Approximate values from a learned model for possibly hypothetical materials

monoclinic InTaO4(110)/rhombohedral BaGeF6(01-12) junction by ML-r2SCAN+rVV10 with HSE06 band edges -> barrier height for holes going from the film to the substrate 2.73 eV
cubic CuI(111)A/rhombohedral Sb2Te2Se(0001) junction by ML-r2SCAN+rVV10 with HSE06 band edges -> barrier height for holes going from the film to the substrate 0.08 eV
cubic antiperovskite K3OI(100)/cubic BAs(111)B junction by ML-r2SCAN+rVV10 with HSE06 band edges -> barrier height for holes going from the film to the substrate -1.49 eV
cubic MgSe(100)/trigonal Ge2Sb2Te5(0001) junction by ML-r2SCAN+rVV10 with HSE06 band edges -> barrier height for holes going from the film to the substrate -0.77 eV
monoclinic SrNb2O6(011)/cubic CaTe(100) junction by ML-r2SCAN+rVV10 with HSE06 band edges -> barrier height for holes going from the film to the substrate -3.37 eV
P63/mmc InSe(0001) on Cmcm Ta3N5(110) by ML-r2SCAN+rVV10 with HSE06 band edges -> barrier height for holes going from the film to the substrate 0.15 eV
α-Li2O(111)/cubic Cu3TaSe4(110) junction by ML-r2SCAN+rVV10 with HSE06 band edges -> barrier height for holes going from the film to the substrate -0.98 eV
tetragonal InGaP2(100) [zincblende (110)]/cubic PbF2(111) junction by ML-r2SCAN+rVV10 with HSE06 band edges -> barrier height for holes going from the film to the substrate 2.97 eV
cubic MgS(100)/hexagonal WS2(0001) junction by ML-r2SCAN+rVV10 with HSE06 band edges -> barrier height for holes going from the film to the substrate -0.51 eV
tetragonal CuGaS2(110)/monoclinic TaON(11-1) junction by ML-r2SCAN+rVV10 with HSE06 band edges -> barrier height for holes going from the film to the substrate 1.51 eV
orthorhombic Na2PtO2(001)/tetragonal Ca2ZnN2(001) junction by ML-r2SCAN+rVV10 with HSE06 band edges -> barrier height for holes going from the film to the substrate -1.24 eV
trigonal ZrSe2(0001)/sulvanite-type Cu3VSe4(100) junction by ML-r2SCAN+rVV10 with HSE06 band edges -> barrier height for holes going from the film to the substrate -0.24 eV
rhombohedral RbSmO2(10-14)/ferroelectric orthorhombic HfO2(100) junction by ML-r2SCAN+rVV10 with HSE06 band edges (remark: 4f levels left out) -> barrier height for holes going from the film to the substrate 0.92 eV
palmierite-type Sr3V2O8(01-12)/pyrochlore Gd2Sn2O7(110) junction by ML-r2SCAN+rVV10 with HSE06 band edges (remark: 4f levels left out) -> barrier height for holes going from the film to the substrate -0.28 eV
P63/mmc TlInS2(0001) on P63/m Sr3GaN3(0001) by ML-r2SCAN+rVV10 with HSE06 band edges -> barrier height for holes going from the film to the substrate 0.37 eV
tetragonal AgGaS2(101)/tetragonal SnO2(100) junction by ML-r2SCAN+rVV10 with HSE06 band edges -> barrier height for holes going from the film to the substrate 2.57 eV
I4/mmm BaO2(001) on R-3m CdCl2(0001) by ML-r2SCAN+rVV10 with HSE06 band edges -> barrier height for holes going from the film to the substrate 3.37 eV
cubic Si(100)/cubic BAs(110) junction by ML-r2SCAN+rVV10 with HSE06 band edges -> barrier height for holes going from the film to the substrate -0.09 eV
hexagonal WS2(0001)/tetragonal MgF2(100) junction by ML-r2SCAN+rVV10 with HSE06 band edges -> barrier height for holes going from the film to the substrate 6.00 eV
I4/mmm CsAuCl3(112) on P-3m1 CaMg2Bi2(10-11) by ML-r2SCAN+rVV10 with HSE06 band edges -> barrier height for holes going from the film to the substrate -1.53 eV
P42/mnm GeO2(100) on R-3m CdCN2(11-20) by ML-r2SCAN+rVV10 with HSE06 band edges -> barrier height for holes going from the film to the substrate -2.41 eV
F-43m YNiSb(110) on F-43m ZnSe(111)B, fit 2 by ML-r2SCAN+rVV10 with HSE06 band edges -> barrier height for holes going from the film to the substrate 1.38 eV
orthorhombic Bi2O2S(110)/rhombohedral Bi2Te2Se(0001) junction by ML-r2SCAN+rVV10 with HSE06 band edges -> barrier height for holes going from the film to the substrate 0.14 eV
cubic SrCl2(111)/rhombohedral TlSbTe2(10-14) junction by ML-r2SCAN+rVV10 with HSE06 band edges -> barrier height for holes going from the film to the substrate -3.58 eV